IrTe₂–1L HfSe₂ interface by ML-r²SCAN+rVV10 with HSE06 band edges (remark: this method failed a lab check) => electron barrier 0.3 eV
rhenium (Re) in No. 194, isolated Ge solute atom by ML-r2SCAN => heat of solution from its element 0.6 eV
Be₄NbSc₃Si₄ in No. 164 by ML-r2SCAN => formation energy -0.6 eV per atom
(0001) SnSi₅ surface in No. 156 by ML-r²SCAN+rVV10 => surface energy 1.3 J/m²
stack of two CsCd₅Br₁₁ monolayers by ML-r²SCAN+rVV10 (remark: this method failed a lab check) => work of separation 0.23 J/m²
spinel Mn₃ZnLi₂O₈ by ML-r²SCAN+U and HSE06 => static dielectric constant 12
TiGe3C in Pm-3m, (210) surface by ML-r2SCAN => surface energy 0.4 J/m²
Y₀.₆Zr₀.₄O₁.₇ deposited on 1L WS₂ by ML-r²SCAN with hybrid band edges (remark: a learned potential made the glass; this method failed a lab check) => electron barrier 2.7 eV
amorphous Ga34Ag8Se58 by ML-r²SCAN+rVV10 (remark: a learned potential made the glass) => Young's modulus 37 GPa
non-crystalline Te-Se-P-Ge (14 at.% Se, 8 at.% P and 7 at.% Ge, balance Te) by ML-r²SCAN+rVV10 (remark: a learned potential made the glass) => formation energy 0.1 eV/atom
ordered Mg₀.₅Cd₀.₅Cu₂GeTe₄ in No. 46, neutral V_{Cu} center, copper-rich environment by ML-r2SCAN => formation energy 0.2 eV
non-crystalline HfLaAlON (26.2 at.% Hf, 9 at.% La, 3.9 at.% Al, 39 at.% O and 21.9 at.% N) by ML-r2SCAN (remark: a learned potential made the glass) => static dielectric constant 23
Pb (110)–1L ZrNCl interface by ML-r²SCAN+rVV10 with HSE06 band edges (remark: this method failed a lab check) => electron barrier 0.1 eV
Ga₀.₅In₀.₅As/Al₀.₄₃₇₅In₀.₅₆₂₅As heterojunction, pseudomorphic on InP(001) by ML-HSE06 with spin–orbit coupling (remark: this method failed a lab check) => hole barrier from the first layer into the second 0.2 eV
barium diazenide (BaN₂) in No. 15, one barium and one nitrogen atom with their lattice sites swapped, charge: 0 by ML-r2SCAN => energy to exchange two nearby atoms 7.1 eV
C12H18Co3N4O18 in P-1 by ML-r²SCAN+U => mean electron effective mass 8 electron masses